Learned estimates of DFT results for possibly hypothetical materials (not first-principles results).

compound; space group; functional; predicted band gap [eV]
Sc₂TiFe₉; R3̄m; ML-r²SCAN; 0.0